Estimated by a model fitted to DFT

Ni₃S₂(21-31) (R32) grown on TiAlN₂(001) (P4/mmm) [rock salt (100)] was studied in ML-r²SCAN+rVV10, where its work per unit area to separate the interface into two free surfaces equals 1.72 J/m2.
Pm-3m YZn(110) on P-62m SrP(10-10) was studied in ML-r²SCAN+rVV10 (remark: this method failed a lab check: work of separation), where its work per unit area to separate the interface into two free surfaces equals 1.53 J/m2.